Estimates for ideal, clean interfaces

estimated r2SCAN+rVV10 run on MoO2(100) (P21/c)/Ta2Ni(110) (I4/mcm) interface finished: work per unit area to separate the interface into two free surfaces = 3.59 J m-2
estimated r2SCAN+rVV10 run on LaCu2(10-11) (P6/mmm)/Zr(0001) (P63/mmc) interface finished: work per unit area to separate the interface into two free surfaces = 2.73 J m-2
estimated r2SCAN+rVV10 run on PtTe(0001) (R-3m)/CuTe(001) (Pmmn) interface finished: work per unit area to separate the interface into two free surfaces = 0.35 J m-2
estimated r2SCAN+rVV10 run on Sr4As2O(101) (I4/mmm)/FeP2(001) (Pnnm) interface finished: work per unit area to separate the interface into two free surfaces = 1.54 J m-2